{"formula": "AgB3P2S2", "sg": "P-4m2", "case": "(112) surface", "xc": "ML-r²SCAN", "ionization potential (IP) [eV]": 5.47}
{"formula": "monoclinic SnTeMoSCl6", "sg": "C2/c", "xc": "ML-r²SCAN+U", "electron effective mass [m_0]": 2.73}
{"formula": "cubic LaTe (100) covered by rhombohedral BaTiO3 (11-20)", "xc": "ML-r²SCAN+rVV10", "remark": "this method failed a lab check", "work of separation [J m⁻²]": 1.34}
{"formula": "SrSiO3", "sg": "Pm-3m", "case": "Cl on O's site", "xc": "ML-r²SCAN with HSE06 band edges", "remark": "further charges may be stable", "(0/+1) level relative to the valence band maximum [eV]": 4.74}
{"formula": "amorphous silicon yttrium titanium oxynitride (Si0.61Y0.24Ti0.15O1.02N0.574)", "xc": "ML-HSE", "remark": "a learned potential made the glass", "estimated band gap including tail states [eV]": 3.35}
{"formula": "monoclinic Pb5SnO8", "sg": "P2/m", "xc": "ML-r²SCAN+rVV10, averaged at 300 K", "average hole effective mass [m_0]": 2.11}
{"formula": "tetragonal Li2SrPbP2O8", "sg": "P-4", "xc": "ML-r²SCAN", "optical dielectric constant calculated with r2SCAN": 3.15}
{"formula": "orthorhombic Ca3I4Cl2", "sg": "Fdd2", "xc": "ML-HSE", "estimated energy band gap [eV]": 4.98}